Estimates, from a fitted model

# ML-estimated band gap energy [electronvolts]; ML-estimated mean atomic volume [Å³ per atom]; ML-estimated static dielectric constant; ML-estimated melting point [K]
Na2.8K0.2GaS3 is 3.4, 23, 9, 1073
Mn3MgAg2S8 is 1.1, 19.3, 13, 1163
Pr4S3O4 is 2.6, 19.0, 18, 1902
Rb0.1Cs0.9YBaS3 is 3.6, 30, 11, 1756
PdSe2I6 is 1.0, 36, 10, 477
Hg3Ga6Sc2S15 is 2.6, 22, 14, 1263
Sr2Ti0.99V0.01O4 is 3.2, 13.5, 49, 2110
CuI2 is 1.5, 32, 7.9, 649
C2/m KAg1.8Na1.2Se2 is 1.5, 24, 13, 1047
Be1.6Zn0.4SiO4 is 7.6, 9.3, 6.5, 1848
Ce0.92Gd0.08O2 is 3.2, 13.3, 23, 2748
Tb3CuGeSe7 is 1.8, 23, 16, 1425
NbSrO2P is 1.1, 16.0, 37, 1860
CuHfNaS3 is 1.7, 19.4, 25, 1307
FeP2O4 is 3.0, 12.9, 7.0, 958
Fe2AsP3O12 is 3.1, 11.9, 7.7, 1150